Surrogate-model predictions

According to ML-predicted r2SCAN+rVV10, NdGa2(10-12)/SrHfO3(010) (remark: this method failed a lab check: work of separation) has a work of separation of 1.78 J/m².

At the ML-predicted r2SCAN+rVV10 level, RuB2(110)/In(110) shows a work of separation of 1.88 J/m².

According to ML-predicted r2SCAN+rVV10, Sn(100)/SrS2(112) (remark: this method failed a lab check: work of separation) has a work of separation of 0.63 J/m².

According to ML-predicted r2SCAN+rVV10, Pm-3m Sc3InN(111) on P63mc GaN(0001)A (remark: this method failed a lab check: work of separation) has a work of separation of 4.56 J/m².

At the ML-predicted r2SCAN+rVV10 level, Mo5Ge3(100)/bcc W(100) shows a work of separation of 3.83 J/m².

At the ML-predicted r2SCAN+rVV10 level, NiSi(001)/AlInP2(100) [zincblende (110)] (remark: this method failed a lab check: work of separation) shows a work of separation of 1.72 J/m².

At the ML-predicted r2SCAN+rVV10 level, Cu3Au(111)/BaMg2As2(0001) (remark: this method failed a lab check: work of separation) shows a work of separation of 1.34 J/m².

According to ML-predicted r2SCAN+rVV10, MoP(10-11)/PtCoO2(0001) has a work of separation of 5.48 J/m².